Surrogate-model predictions

At the ML-DFT-HSE06 level, Ba on Hf's site next to Re on Hf's site in monoclinic HfO2 (P21/c) (remark: shallow levels aren't counted) shows a transition level ε(+3/+2) measured down from the CBM of 5.06 eV.